Predictions of a model fitted to DFT (not calculations).

ML-HSE06 + spin-orbit coupling run on AlAs0.75P0.25/GaP on GaAs(001) (remark: this method failed a lab check) finished: hole barrier from AlAs₀.₇₅P₀.₂₅ into GaP = -0.38 eV
ML-HSE06 + spin-orbit coupling run on junction between Ga₀.₈₇₅Al₀.₁₂₅As and AlP₀.₀₆₂₅As₀.₉₃₇₅, strained to GaAs (001) (remark: this method failed a lab check) finished: hole barrier from Al₀.₁₂₅Ga₀.₈₇₅As into AlAs₀.₉₃₇₅P₀.₀₆₂₅ = 0.55 eV
ML-HSE06 + spin-orbit coupling run on junction between Ga₀.₆₂₅In₀.₃₇₅As and AlSb₀.₅₆₂₅P₀.₄₃₇₅, strained to In₀.₃₇₅Al₀.₆₂₅As (001) (remark: this method failed a lab check) finished: hole barrier from In₀.₃₇₅Ga₀.₆₂₅As into AlP₀.₄₃₇₅Sb₀.₅₆₂₅ = 0.04 eV
ML-HSE06 + spin-orbit coupling run on GaAs/In0.1875Al0.3125Ga0.5Sb on GaSb(001) (remark: this method failed a lab check) finished: hole barrier from GaAs into In₀.₁₈₇₅Al₀.₃₁₂₅Ga₀.₅Sb = -0.18 eV
ML-HSE06 + spin-orbit coupling run on junction between InAs and ZnTe₀.₅S₀.₅, strained to GaAs (001) (remark: this method failed a lab check) finished: hole barrier from InAs into ZnS₀.₅Te₀.₅ = 0.69 eV
ML-HSE06 + spin-orbit coupling run on junction between MgSe and InP, strained to GaAs (001) (remark: this method failed a lab check) finished: hole barrier from MgSe into InP = -1.41 eV
ML-HSE06 + spin-orbit coupling run on junction between GaAs and GaSb₀.₅As₀.₅, strained to InP (001) (remark: this method failed a lab check) finished: hole barrier from GaAs into GaAs₀.₅Sb₀.₅ = -0.21 eV
ML-HSE06 + spin-orbit coupling run on InP0.875Sb0.125/GaAs on InP(001) (remark: this method failed a lab check) finished: hole barrier from InP₀.₈₇₅Sb₀.₁₂₅ into GaAs = -0.23 eV
ML-HSE06 + spin-orbit coupling run on Al0.1875Ga0.8125As0.4375P0.5625/Al0.9375Ga0.0625As on InP(001) (remark: this method failed a lab check) finished: hole barrier from Al₀.₁₈₇₅Ga₀.₈₁₂₅As₀.₄₃₇₅P₀.₅₆₂₅ into Al₀.₉₃₇₅Ga₀.₀₆₂₅As = 0.33 eV
ML-HSE06 + spin-orbit coupling run on junction between Al₀.₁₂₅In₀.₈₇₅As and InP₀.₅₆₂₅As₀.₄₃₇₅, strained to ZnSe₀.₉₃₇₅Te₀.₀₆₂₅ (110) (remark: this method failed a lab check) finished: hole barrier from In₀.₈₇₅Al₀.₁₂₅As into InAs₀.₄₃₇₅P₀.₅₆₂₅ = 0.22 eV
ML-HSE06 + spin-orbit coupling run on In0.4375Ga0.5625As0.1875P0.8125/AlAs0.625P0.375 on GaAs(001) (remark: this method failed a lab check) finished: hole barrier from In₀.₄₃₇₅Ga₀.₅₆₂₅As₀.₁₈₇₅P₀.₈₁₂₅ into AlAs₀.₆₂₅P₀.₃₇₅ = 0.34 eV
ML-HSE06 + spin-orbit coupling run on junction between Ge₀.₉₆₈₇₅Si₀.₀₃₁₂₅ and Ge₀.₂₁₈₇₅Si₀.₇₈₁₂₅, strained to Si₀.₈₇₅Sn₀.₁₂₅ (110) (remark: this method failed a lab check) finished: hole barrier from Si₀.₀₃₁₂₅Ge₀.₉₆₈₇₅ into Si₀.₇₈₁₂₅Ge₀.₂₁₈₇₅ = 0.61 eV
ML-HSE06 + spin-orbit coupling run on junction between Ge and Ga₀.₄₃₇₅Al₀.₅₆₂₅As, strained to GaAs (110) (remark: this method failed a lab check) finished: hole barrier from Ge into Al₀.₅₆₂₅Ga₀.₄₃₇₅As = 0.97 eV
ML-HSE06 + spin-orbit coupling run on junction between InP₀.₀₆₂₅As₀.₉₃₇₅ and Al₀.₂₅In₀.₇₅As, strained to InP₀.₅₆₂₅Sb₀.₄₃₇₅ (110) (remark: this method failed a lab check) finished: hole barrier from InAs₀.₉₃₇₅P₀.₀₆₂₅ into In₀.₇₅Al₀.₂₅As = 0.03 eV
ML-HSE06 + spin-orbit coupling run on junction between GaAs and In₀.₅₆₂₅Al₀.₁₈₇₅Ga₀.₂₅As₀.₈₁₂₅Sb₀.₁₈₇₅, strained to In₀.₆₂₅Al₀.₃₇₅As (001) (remark: this method failed a lab check) finished: hole barrier from GaAs into In₀.₅₆₂₅Al₀.₁₈₇₅Ga₀.₂₅As₀.₈₁₂₅Sb₀.₁₈₇₅ = 0.07 eV
ML-HSE06 + spin-orbit coupling run on InAs0.5625P0.4375/In0.125Al0.4375Ga0.4375As on InP(001) (remark: this method failed a lab check) finished: hole barrier from InAs₀.₅₆₂₅P₀.₄₃₇₅ into In₀.₁₂₅Al₀.₄₃₇₅Ga₀.₄₃₇₅As = 0.01 eV
ML-HSE06 + spin-orbit coupling run on junction between In₀.₅Ga₀.₅As₀.₉₃₇₅Sb₀.₀₆₂₅ and Mg₀.₇₅Cd₀.₂₅S, strained to InP (001) (remark: this method failed a lab check) finished: hole barrier from In₀.₅Ga₀.₅As₀.₉₃₇₅Sb₀.₀₆₂₅ into Cd₀.₂₅Mg₀.₇₅S = 2.04 eV
ML-HSE06 + spin-orbit coupling run on junction between GaAs₀.₃₇₅P₀.₅Sb₀.₁₂₅ and GaP₀.₆₈₇₅As₀.₃₁₂₅, strained to GaAs (001) (remark: this method failed a lab check) finished: hole barrier from GaAs₀.₃₇₅P₀.₅Sb₀.₁₂₅ into GaAs₀.₃₁₂₅P₀.₆₈₇₅ = 0.18 eV
ML-HSE06 + spin-orbit coupling run on junction between GaP₀.₁₈₇₅As₀.₈₁₂₅ and In₀.₄₃₇₅Ga₀.₅₆₂₅As₀.₁₈₇₅P₀.₈₁₂₅, strained to Ge (110) (remark: this method failed a lab check) finished: hole barrier from GaAs₀.₈₁₂₅P₀.₁₈₇₅ into In₀.₄₃₇₅Ga₀.₅₆₂₅As₀.₁₈₇₅P₀.₈₁₂₅ = 0.26 eV
ML-HSE06 + spin-orbit coupling run on junction between InP and Ga₀.₇₅Al₀.₂₅Sb, strained to AlAs₀.₄₃₇₅Sb₀.₅₆₂₅ (001) (remark: this method failed a lab check) finished: hole barrier from InP into Al₀.₂₅Ga₀.₇₅Sb = -1.05 eV
ML-HSE06 + spin-orbit coupling run on junction between Zn₀.₁₂₅Cd₀.₈₇₅Se₀.₆₂₅Te₀.₃₇₅ and CdTe, strained to Hg₀.₆₂₅Zn₀.₃₇₅Te (001) (remark: this method failed a lab check) finished: hole barrier from Zn₀.₁₂₅Cd₀.₈₇₅Se₀.₆₂₅Te₀.₃₇₅ into CdTe = -0.34 eV
ML-HSE06 + spin-orbit coupling run on junction between GaSb₀.₄₃₇₅As₀.₅₆₂₅ and In₀.₇₅Ga₀.₂₅As₀.₁₈₇₅P₀.₈₁₂₅, strained to GaAs (001) (remark: this method failed a lab check) finished: hole barrier from GaAs₀.₅₆₂₅Sb₀.₄₃₇₅ into In₀.₇₅Ga₀.₂₅As₀.₁₈₇₅P₀.₈₁₂₅ = 0.80 eV
ML-HSE06 + spin-orbit coupling run on junction between In₀.₀₆₂₅Al₀.₁₂₅Ga₀.₈₁₂₅As₀.₇₅P₀.₂₅ and In₀.₀₆₂₅Al₀.₇₅Ga₀.₁₈₇₅As₀.₃₁₂₅P₀.₆₈₇₅, strained to GaAs (110) (remark: this method failed a lab check) finished: hole barrier from In₀.₀₆₂₅Al₀.₁₂₅Ga₀.₈₁₂₅As₀.₇₅P₀.₂₅ into In₀.₀₆₂₅Al₀.₇₅Ga₀.₁₈₇₅As₀.₃₁₂₅P₀.₆₈₇₅ = 0.50 eV
ML-HSE06 + spin-orbit coupling run on junction between Al₀.₇₅In₀.₂₅Sb and In₀.₉₃₇₅Al₀.₀₆₂₅As₀.₆₈₇₅P₀.₃₁₂₅, strained to GaSb (001) (remark: this method failed a lab check) finished: hole barrier from In₀.₂₅Al₀.₇₅Sb into In₀.₉₃₇₅Al₀.₀₆₂₅As₀.₆₈₇₅P₀.₃₁₂₅ = 0.46 eV